# Properties predicted by machine learning (not calculations)

We ran ML-r2SCAN with HSE06 band edges on an Ag vacancy defect (Va_Ag) in trigonal RaAg2MgV2O8 [#147] (remark: further charges may be stable) and found that its acceptor ionization energy (-/0) is 0.94 eV.